Estimates, from a fitted model

ML-estimated E_g^dir [eV]
LaSeCl: 2.76
Y3ErS6: 2.31
Ca6InN5: 2.25
In6SbTe10: 1.11
CCd3Cl2InN: 2.84
ZnTmCuSe3: 2.03
CsScTe2: 1.96
AsCu3O4: 1.27
Br6PtRb2: 2.13
SnPd2Se6: 1.07
Ga17P11Te9: 1.26
AsSe2Te: 1.05
Cl6Pb5S2: 3.33
Sn0.8Ge0.2S (space group #62): 1.34
Ge3NiP3: 0.98
Ag2N3P3 (space group #134): 3.28